A fitted model's guesses for real and hypothetical materials (not simulated directly):

ML-HSE06 hybrid DFT run on ordered GaAs0.5P0.5 (P-4m2, #115), carbon substituting for phosphorus (remark: further charges may be stable) finished: (0/−) level's depth below the conduction band minimum = 1.9 eV
ML-r2SCAN with HSE06 band edges run on Ca2PdO4 (Pbam), Cl on O's site (remark: further charges may be stable) finished: (0/−) level's depth below the conduction band minimum = 0.3 eV